Task: estimate the ML-DFT (r2SCAN) result for TaCoSn (space group F-43m).
Answer: highest polar longitudinal frequency 308 cm-1

Q: What does ML-r²SCAN and HSE06 give for Nd3TcO7 (space group C2221)?
A: The highest polar longitudinal frequency is 742 cm-1.

Task: estimate the ML-r²SCAN+U and HSE06 result for Al2VBO6 (space group P-1).
Answer: highest polar longitudinal frequency 1200 cm-1

Q: What does ML-DFT (r2SCAN) give for Rb2ZrTeO6 (space group R3)?
A: The highest polar longitudinal frequency is 726 cm-1.

Task: estimate the ML-r²SCAN and r²SCAN+rVV10 result for Ca(OAg)2 (space group R3).
Answer: highest polar longitudinal frequency 575 cm-1

Task: estimate the ML-DFT (r2SCAN) result for Ba2SrC6O6N6 (space group R-3).
Answer: highest polar longitudinal frequency 1601 cm-1

Q: What does ML-DFT (r2SCAN) give for Ti6Sn6Te3O28 (space group C2/c)?
A: The highest polar longitudinal frequency is 857 cm-1.

Q: What does ML-DFT (r2SCAN) give for ordered ZnSe0.25S0.75 (space group P-43m)?
A: The highest polar longitudinal frequency is 330 cm-1.

Task: estimate the ML-r²SCAN+U and HSE06 result for AgVSi2O6 (space group C2/c).
Answer: highest polar longitudinal frequency 1139 cm-1

Task: estimate the ML-r²SCAN+U and HSE06 result for In2TiF8 (space group C2/m).
Answer: highest polar longitudinal frequency 687 cm-1

Q: What does ML-r²SCAN and r²SCAN+rVV10 give for Mg3Mn6Zn3Te4O8 (space group C2)?
A: The highest polar longitudinal frequency is 627 cm-1.

Task: estimate the ML-r²SCAN and r²SCAN+rVV10 result for K2Pt3HfS6 (space group R-3m).
Answer: highest polar longitudinal frequency 365 cm-1

Task: estimate the ML-DFT (r2SCAN) result for PbHfO4 (space group I41md).
Answer: highest polar longitudinal frequency 698 cm-1

Q: What does ML-r²SCAN and HSE06 give for Sr2DySbO6 (space group P21/c)?
A: The highest polar longitudinal frequency is 719 cm-1.

Q: What does ML-r²SCAN and r²SCAN+rVV10 give for Y(OH)2F (space group P21/m)?
A: The highest polar longitudinal frequency is 3768 cm-1.

Task: estimate the ML-r²SCAN+rVV10 and r²SCAN result for Mg3Ga6Hg3Se10S2 (space group P21/m).
Answer: highest polar longitudinal frequency 379 cm-1

Q: What does ML-DFT (r2SCAN) give for RbPr(SeO4)2 (space group P-1)?
A: The highest polar longitudinal frequency is 960 cm-1.

Task: estimate the ML-DFT (r2SCAN) result for BiSc7Al24N32 (space group Cmm2).
Answer: highest polar longitudinal frequency 898 cm-1

Q: What does ML-r²SCAN and r²SCAN+rVV10 give for Ba10Sr5Si6O6 (space group P1)?
A: The highest polar longitudinal frequency is 414 cm-1.

Task: estimate the ML-r²SCAN+rVV10 and r²SCAN result for CsYCdSe3 (space group Cmcm).
Answer: highest polar longitudinal frequency 228 cm-1

Task: estimate the ML-r²SCAN and r²SCAN+rVV10 result for Ca6HfSe8 (space group Fm-3m).
Answer: highest polar longitudinal frequency 264 cm-1

Task: estimate the ML-r²SCAN+U and HSE06 result for BaCaFeSnBr8 (space group P-1).
Answer: highest polar longitudinal frequency 239 cm-1

Q: What does ML-DFT (r2SCAN) give for Al2HgB3S7 (space group Fd-3m)?
A: The highest polar longitudinal frequency is 805 cm-1.

Task: estimate the ML-r²SCAN+rVV10 and r²SCAN result for CsLaZnTe3 (space group Cmcm).
Answer: highest polar longitudinal frequency 190 cm-1